Estimates, from a fitted model

# ML-estimated band-gap energy [eV]; ML-estimated temperature of fusion [K]; ML-estimated bulk modulus [GPa]
HfSb2O4.95S0.05 is 3.34 1349 50
monoclinic C2CdO6Sr [P21/c, #14] is 5.13 1381 78
Cu0.46Al1.54Se1.9 is 2.23 1321 57
Gd2.6Sc1.4S6 is 1.83 1771 80
Si2Ru is 0.83 1839 200
VPbSe3 is 0.41 1169 41
SnRbIBr2 is 1.85 631 15
Nd1.95Sm0.05O3 [Im-3m] is 4.80 2439 140
KInSn2Se6 is 1.82 915 20
Tb3SeBr13 is 2.66 730 16
Co0.7Mn0.3S is 1.10 1301 74
MnSc4SeS6 is 1.92 1721 73
BaAg2Si0.1Ge0.9Te4 is 0.98 1040 31
ZnVNaO4 is 3.05 1135 61
Bi2Te2.2S0.8 [R-3m] is 0.24 881 38
In1.8Cu0.44Se2.56 is 1.04 1210 40
K0.98Cs0.02PrSe2 is 2.89 1636 36
Hf1.8Ti0.2O3 is 1.22 2356 190
CaGe2RhO6 is 2.64 1576 110
K4Pd0.94Ni0.06P2S8 is 1.84 887 19
La1.01Y0.99O3 is 5.71 2540 140
BiLa4SbS9 is 1.66 1527 56
K2ZnTi2Se6 is 1.01 1103 24
PtZnO2 is 1.36 1656 200
Ga2SiGeS6 is 2.83 1031 34
Nb4Al0.06Ga0.94Se8 is 0.12 1606 90
Sb2PbS4 is 1.54 870 29
LaHO2 is 5.35 1530 78
Yb2NdSBr7 is 2.67 1076 28
RbClO2F2 is 6.83 382 13
AsHgLaS is 0.81 1405 61
Li2BeGeS4 is 3.49 1261 51